Q: What does ML-r²SCAN+rVV10 give for Sr5Se4S [I4/mmm]?
A: The Debye-averaged speed of sound is 3.00 km s⁻¹.